Machine-learning estimates, not calculations

When the Ti_Al-Na_Al complex in alpha-Al2O3 is calculated with ML-predicted HSE06 (remark: shallow levels aren't counted), the charge-state transition level (2-/-) referenced to the VBM is 5.16 eV.
We ran estimated HSE06 on the H_i-P_Si complex in quartz (SiO2) (P3_221) and found that its Eb (P_Si⁻ + H_i⁻ -> (P_Si-H_i)²⁻, > 0 is attractive) is 0.09 eV.